* Pb(111)/rutile-type SiO2(100): ML-r2SCAN+rVV10 (remark: this method failed a lab check) interface separation energy 0.26 J/m²
* cubic Na3OCl(110) on top of TiO2(110) (P42/mnm): ML-r2SCAN+rVV10 with HSE06 band edges valence band discontinuity ΔEv (positive if higher in Na3OCl) 2.02 eV
* BiIrSe (P213), Sb on Se's site: ML-DD-RSH-CAM (remark: further charges may be stable) charge-state transition level (+1/0) referenced to the VBM 0.12 eV
* trigonal Rb4InFe2AgCl12 (P3m1): ML-r2SCAN+U me* 1.83 m0
* tetragonal TiNb2Al4 (I4/mmm): ML-r²SCAN K0 140 GPa
* In2PO4(AsO4) (Pmc21): ML-r²SCAN rigidity modulus 41.2 GPa
* melt-quenched amorphous Sc–Si–O (23.5 at.% Sc, 13.8 at.% Si and 62.8 at.% O): an ML model of a learned potential mass density (ρ) 3.25 g/cm3
* hexagonal GaS(0001) with a rhombohedral SrSn2As2(0001) overlayer: ML-r2SCAN+rVV10 (remark: this method failed a lab check) work of separation per unit area 0.25 J/m²